Machine-learning estimates, not calculations

[surrogate r²SCAN+rVV10] BiAlO3(11-20) (R3c) on Ga2AsP(112) (P-4m2) [zincblende (110)]: work of separation W_sep = 1.51 J m⁻²
[surrogate r²SCAN+rVV10] Ta5N6(10-10) (P6_3/mcm) on YRh2(100) (Fd-3m): work of separation W_sep = 3.98 J m⁻²
[surrogate r²SCAN+rVV10] zinc selenide (111)A (F-43m) on indium monoselenide (0001) (P6_3/mmc): work of separation W_sep = 0.33 J m⁻²
[surrogate r²SCAN+rVV10] sodium fluoride (100) (Fm-3m) on Y6WO12(11-20) (R-3): work of separation W_sep = 0.59 J m⁻²
[surrogate r²SCAN+rVV10] magnesium(0001) (P6_3/mmc) on V3B4(112) (Immm): work of separation W_sep = 2.5 J m⁻²
[surrogate r²SCAN+rVV10] film of palladium(001) on C-ended ditungsten carbide (110) (ζ-Fe2N type) (remark: this method has passed no lab check, and failed one on pairs that react): work of separation W_sep = 3.62 J m⁻²
[surrogate r²SCAN+rVV10] cadmium sulfide (110) (F-43m) on Ba3TiS5(001) (I4/mcm): work of separation W_sep = 0.68 J m⁻²
[surrogate r²SCAN+rVV10] rubidium chloride (110) (Fm-3m) on strontium pyrotantalate (010) (Cmcm): work of separation W_sep = 0.53 J m⁻²
[surrogate r²SCAN+rVV10] hafnium ditelluride (0001) (P-3m1) on Co2FeAl(100) (Fm-3m): work of separation W_sep = 1.52 J m⁻²
[surrogate r²SCAN+rVV10] dinickel silicide (100) (Pnma) on diyttrium carbide (0001) (R-3m): work of separation W_sep = 3.22 J m⁻²
[surrogate r²SCAN+rVV10] Fm-3m TaC(100) on Pm-3m SrTl(110): work of separation W_sep = 1.32 J m⁻²
[surrogate r²SCAN+rVV10] YIr2(100) (Fd-3m) on TiRu(111) (Pm-3m): work of separation W_sep = 4.1 J m⁻²
[surrogate r²SCAN+rVV10] film of chromium(110) on silicon nitride (0001) (β-silicon nitride structure) (remark: this method failed its lab check): work of separation W_sep = 3.29 J m⁻²
[surrogate r²SCAN+rVV10] I4/mcm Fe2B(101) on P213 PdGa(110): work of separation W_sep = 3.22 J m⁻²
[surrogate r²SCAN+rVV10] TbZn(100) (Pm-3m) on Pt2Te3(0001) (R-3m): work of separation W_sep = 2.1 J m⁻²
[surrogate r²SCAN+rVV10] molybdenum(100) (Im-3m) on LaMg(110) (Pm-3m): work of separation W_sep = 2.95 J m⁻²
[surrogate r²SCAN+rVV10] niobium-tin(100) (Pm-3n) on LiZn(111) (Fd-3m): work of separation W_sep = 2.29 J m⁻²
[surrogate r²SCAN+rVV10] cobalt distannide (101) (I4/mcm) on tantalum diboride (10-12) (P6/mmm): work of separation W_sep = 2.46 J m⁻²
[surrogate r²SCAN+rVV10] tantalum disulfide (0001) (P6_3/mmc) on hafnium tritelluride (001) (P2_1/m): work of separation W_sep = 0.35 J m⁻²
[surrogate r²SCAN+rVV10] P63/mmc Ti2AlC(0001) on P63/mmc MnTe(0001) (remark: this method failed a lab check: work of separation): work of separation W_sep = 2.28 J m⁻²
[surrogate r²SCAN+rVV10] film of rhodium(111) on tantalum nitride (10−10) (tungsten carbide structure) (remark: this method has passed no lab check, and failed one on pairs that react): work of separation W_sep = 2.84 J m⁻²
[surrogate r²SCAN+rVV10] aluminum(110) (Fm-3m) on PtCoO2(11-20) (R-3m): work of separation W_sep = 3.28 J m⁻²
[surrogate r²SCAN+rVV10] LaPd3(111) (Pm-3m) on calcium magnesium nitride (0001) (P-3m1) (remark: this method failed a lab check: work of separation): work of separation W_sep = 1.49 J m⁻²
[surrogate r²SCAN+rVV10] Ta2AlC(0001) (P6_3/mmc) on rubidium selenide (111) (Fm-3m) (remark: this method failed a lab check: work of separation): work of separation W_sep = 0.44 J m⁻²
[surrogate r²SCAN+rVV10] dimolybdenum carbide (101) (Pbcn) on Mo3Ge(111) (Pm-3n): work of separation W_sep = 5.08 J m⁻²
[surrogate r²SCAN+rVV10] film of lead(111) on Sr-ended strontium zirconate (010) (orthorhombic perovskite type) (remark: this method failed a lab check: a work of adhesion's change between two substrates): work of separation W_sep = 0.61 J m⁻²
[surrogate r²SCAN+rVV10] sodium(110) (Im-3m) on AlInAs2(112) (P-4m2) [zincblende (110)] (remark: this method failed a lab check: work of separation): work of separation W_sep = 1.02 J m⁻²
[surrogate r²SCAN+rVV10] tetracalcium trialuminate (100) (I-43m) on Cu2CdGeTe4(001) (I-42m): work of separation W_sep = 0.53 J m⁻²
[surrogate r²SCAN+rVV10] tantalum nitride (10-10) (P-62m) on titanium dioxide (101) (I4_1/amd) (remark: this method failed a lab check: work of separation): work of separation W_sep = 2.78 J m⁻²
[surrogate r²SCAN+rVV10] zinc aluminum telluride (100) (I-4) on calcium manganite (010) (Pnma): work of separation W_sep = 0.61 J m⁻²
[surrogate r²SCAN+rVV10] BaPdS2(010) (Cmcm) on KErTe2(10-11) (R-3m): work of separation W_sep = 0.45 J m⁻²
[surrogate r²SCAN+rVV10] titanium monoselenide (10-10) (P6_3/mmc) on copper(I) chloride (110) (F-43m) (remark: this method failed a lab check: work of separation): work of separation W_sep = 0.25 J m⁻²